AsGdTe (P4/nmm), (001) surface plane / ML-DFT (r2SCAN) / direction-averaged surface stress (tensile positive) 1.17 N/m
Bi₉Mg₈Pt (Cmm2), (021) surface plane / ML-DFT (r2SCAN) / direction-averaged surface stress (tensile positive) 0.58 N/m
Cr₂Si₂U (I4/mmm), (103) surface plane / ML-DFT (r2SCAN) / direction-averaged surface stress (tensile positive) 0.14 N/m
Yb3Pd2Pt9 (Immm), (100) surface / ML-DFT (r2SCAN) / direction-averaged surface stress (tensile positive) 1.77 N/m
AsO₄Sr (P-1), (010) surface plane / ML-DFT (r2SCAN) / direction-averaged surface stress (tensile positive) 0.46 N/m
CoMgPdZr (F-43m), (100) surface plane / ML-DFT (r2SCAN) / direction-averaged surface stress (tensile positive) 1.45 N/m
La2CaF8 (C2/m), (11-1) surface / ML-r2SCAN+U / direction-averaged surface stress (tensile positive) 1.04 N/m
Cl₂Cs₂O₃PtTe (P-1), (010) surface plane / ML-r2SCAN+rVV10 / direction-averaged surface stress (tensile positive) 0.07 N/m
HfVP (Pnma), (010) surface / ML-DFT (r2SCAN) / direction-averaged surface stress (tensile positive) 1.81 N/m
Ba₂IrO₄ (I4₁/acd), (101) surface plane / ML-DFT (r2SCAN) / direction-averaged surface stress (tensile positive) 1.29 N/m
O₄Ti₂V (Fdd2), (010) surface plane / ML-r2SCAN+U / direction-averaged surface stress (tensile positive) 0.91 N/m
BaMg₄NSc (P-3m1), (01-13) surface plane / ML-DFT (r2SCAN) / direction-averaged surface stress (tensile positive) 0.49 N/m
Te₂Zn (Pa-3), (100) surface plane / ML-DFT (r2SCAN) / direction-averaged surface stress (tensile positive) 0.91 N/m
FeSiZr (Pnma), (210) surface plane / ML-DFT (r2SCAN) / direction-averaged surface stress (tensile positive) 1.39 N/m
Mn5Te4 (I4/m), (110) surface / ML-DFT (r2SCAN) / direction-averaged surface stress (tensile positive) 0.06 N/m
Al₂Ba₃O₆ (I4/mmm), (100) surface plane / ML-DFT (r2SCAN) / direction-averaged surface stress (tensile positive) 1.80 N/m
Cu₄Si₄Th₃ (Immm), (100) surface plane / ML-DFT (r2SCAN) / direction-averaged surface stress (tensile positive) 1.70 N/m
Co₃O₄V (P2/c), (10-1) surface plane / ML-r2SCAN+U / direction-averaged surface stress (tensile positive) 2.15 N/m
BeNb₂Ni (P2₁/m), (100) surface plane / ML-DFT (r2SCAN) / direction-averaged surface stress (tensile positive) 2.09 N/m
Ni5ZnO6 (C2/m), (111) surface / ML-DFT (r2SCAN) / direction-averaged surface stress (tensile positive) 2.51 N/m
stillwellite-type calcium borophosphate, (01-12) surface plane / ML-DFT (r2SCAN) / direction-averaged surface stress (tensile positive) 0.80 N/m
CaCuMg₂ (Cmcm), (100) surface plane / ML-DFT (r2SCAN) / direction-averaged surface stress (tensile positive) 0.52 N/m
Hf6Mn2Te2AuSe4 (Fd-3m), (110) surface / ML-DFT (r2SCAN) / direction-averaged surface stress (tensile positive) 0.61 N/m
Cu2Ir3Si (R-3m), (10-14) surface / ML-DFT (r2SCAN) / direction-averaged surface stress (tensile positive) 3.36 N/m
CaPtSi (Pnma), (102) surface / ML-DFT (r2SCAN) / direction-averaged surface stress (tensile positive) 0.94 N/m
Co₃ZnZr₂ (R-3m), (01-18) surface plane / ML-DFT (r2SCAN) / direction-averaged surface stress (tensile positive) 1.91 N/m
GaNb₂Ni₉ (P4/mmm), (103) surface plane / ML-DFT (r2SCAN) / direction-averaged surface stress (tensile positive) 2.88 N/m
GeTi₃ (P4₂/n), (110) surface plane / ML-DFT (r2SCAN) / direction-averaged surface stress (tensile positive) 0.32 N/m
Ni₅O₃₀Ta₆V₄ (C2/m), (100) surface plane / ML-r2SCAN+U / direction-averaged surface stress (tensile positive) 0.82 N/m
TaMn (Pm-3m), (211) surface / ML-DFT (r2SCAN) / direction-averaged surface stress (tensile positive) 3.32 N/m
Al₃Zr₂ (Fdd2), (100) surface plane / ML-DFT (r2SCAN) / direction-averaged surface stress (tensile positive) 1.59 N/m
Au₃Fe (I4/mmm), (101) surface plane / ML-DFT (r2SCAN) / direction-averaged surface stress (tensile positive) 1.25 N/m